Q: What does ML-r²SCAN+rVV10 with HSE06 band edges give for tetragonal HgCdTe2(100) [zincblende (110)] with an InSe(0001) (P-6m2) overlayer, coincidence cell 4?
A: The valence offset (film less substrate) is -0.45 eV.

Q: What does ML-r²SCAN+rVV10 with HSE06 band edges give for antifluorite K2Te(111) with a chalcopyrite CuBS2(101) overlayer?
A: The valence offset (film less substrate) is 0.18 eV.

Q: What does ML-r²SCAN+rVV10 with HSE06 band edges give for orthorhombic PtO2(010) with a cubic LiBr(100) overlayer, coincidence cell 3?
A: The valence offset (film less substrate) is -0.45 eV.

Q: What does ML-r²SCAN+rVV10 with HSE06 band edges give for Cmcm NaAlF4(010) on I-42d CuInSe2(110)?
A: The valence offset (film less substrate) is -4.75 eV.

Q: What does ML-r²SCAN+rVV10 with HSE06 band edges give for monoclinic Pb2O3(100) with a cubic Ge(100) overlayer?
A: The valence offset (film less substrate) is 1.44 eV.

Q: What does ML-r²SCAN+rVV10 with HSE06 band edges give for hexagonal YCuO2(11-20) with a chalcopyrite CuBS2(101) overlayer, coincidence cell 2?
A: The valence offset (film less substrate) is 0.63 eV.

Q: What does ML-r²SCAN+rVV10 with HSE06 band edges give for orthorhombic FeP2(101) with an orthorhombic BaCeO3(010) overlayer?
A: The valence offset (film less substrate) is -1.76 eV.

Q: What does ML-r²SCAN+rVV10 with HSE06 band edges give for cubic Si(110) with a rhombohedral Ge4As2Te7(0001) overlayer, coincidence cell 2?
A: The valence offset (film less substrate) is 0.62 eV.